Surrogate-model predictions

With estimated hybrid DFT (HSE06), we obtain for Ca_Zr-Na_Zr in monoclinic O2Zr an Eb for (Ca_Zr-Na_Zr)[-] from Ca_Zr[0] + Na_Zr[-] (isolated defects minus complex) of 1.04 eV.
With ML-predicted hybrid DFT (HSE06), we obtain for Be on Si's site next to P on O's site in α-quartz SiO2 [P3221] (remark: shallow levels aren't counted) a (2+/+) level relative to the valence band maximum of 1.52 eV.